Rough figures, taken from calculations and perturbed at random

approximate HSE06 run on hafnon, HfSiO4, complex of a B_Si substitution and a H atom at an interstitial site finished: pair binding energy for a Fermi level at the conduction band's bottom = -0.84 eV
approximate HSE06 run on wurtzite GaN [P63mc], 1NN complex of a single B atom replacing Ga with O substituting for N finished: pair binding energy at total charge +1 = 0.32 eV
approximate HSE06 run on m-HfO2, Zr on Hf's site next to interstitial Cu finished: neutral binding energy = 0.63 eV
approximate HSE06 run on 2H-MoS2 [P63/mmc], F_S-H_i pair finished: binding energy (positive if they attract) (F_S(0) + H_i(0) → F_S–H_i(0)) = 1.42 eV
approximate HSE06 run on c-Si, nearest-neighbour pair of C at an interstitial site and Pt on the Si sublattice (remark: Pt_Si–C_i can rearrange into a lower defect) finished: complex binding energy with E_F at the conduction band's bottom = 1.73 eV
approximate HSE06 run on HfZrO4 [Pc], Sr_Hf-H_i complex, an ordered alloy (remark: the host may rearrange around Sr_Hf–H_i(+1)) finished: energy lowering upon pairing, Sr_Hf(0) + H_i(+1) → Sr_Hf–H_i(+1) = 0.14 eV
approximate HSE06 run on wurtzite AlN, Ge on Al's site next to Zr on Al's site finished: binding energy for all-neutral constituents = 1.76 eV
approximate HSE06 run on β-Ga2O3 [C2/m], Ca on Ga's site next to interstitial H finished: neutral-state association energy = 4.13 eV